Surrogate-model predictions

monoclinic ZrO2 (space group P2_1/c, No. 14), (Al_{Zr}–C_{Zr}) defect complex by ML-estimated HSE06 => binding energy (positive if they attract) (Al_Zr(+1) + C_Zr(+1) → Al_Zr–C_Zr(+2)) 1.12 eV
wurtzite GaN (space group P6_3mc, No. 186), (Ba_{Ga}–O_{i}) defect complex by ML-HSE06 => binding energy (positive if they attract) (Ba_Ga(-1) + O_i(0) → Ba_Ga–O_i(-1)) 0.63 eV
wurtzite ZnO, (Mg_{Zn}–Cl_{i}) defect complex by estimated HSE06 => binding energy (positive if they attract) (between neutral defects) 0.13 eV
HfZrO4 (space group Pc, No. 7), (B_{Hf}–C_{Zr}) defect complex, ordered arrangement of the alloy atoms by surrogate HSE06 (remark: shallow levels aren't counted) => transition level above valence band (+3/+2) 0.85 eV